Estimates from a network trained on simulations for real and hypothetical materials.

Sr2LaHf4SbO13 (C2/m) by ML-HSE06 → predicted VBM–CBM gap 3.93 eV
C18H10N2S2 (Pmn21) by ML-HSE06 → predicted VBM–CBM gap 3.18 eV
monoclinic BiI2Br (C2/m) by ML-HSE06 → predicted VBM–CBM gap 2.86 eV
Cd4RhTaO8 (Fmmm) by ML-HSE06 → predicted VBM–CBM gap 1.89 eV
orthorhombic TlPd2F5 (Imma) by ML-HSE06 → predicted VBM–CBM gap 2.19 eV
rhombohedral ordered Zn0.75Hg0.25Te2 (R-3) by ML-HSE06 → predicted VBM–CBM gap 0.85 eV
orthorhombic NaCa2F5 (Cmmm) by ML-GW (G0W0@r2SCAN) → predicted VBM–CBM gap 11.08 eV
tetragonal Sr3Cu2O4 (P4/mmm) by ML-HSE06 → predicted VBM–CBM gap 2.97 eV
monoclinic Cs4GaSbSi2 (C2/c) by ML-HSE06 → predicted VBM–CBM gap 1.30 eV
triclinic ordered LuInTe1.5Se0.5 (P1) by ML-HSE06 → predicted VBM–CBM gap 0.63 eV
monoclinic Na2MgSi2O6 (C2) by ML-HSE06 → predicted VBM–CBM gap 6.42 eV
orthorhombic Cs2KAm2Ti4O14 (Cmmm) by ML-HSE06 → predicted VBM–CBM gap 0.40 eV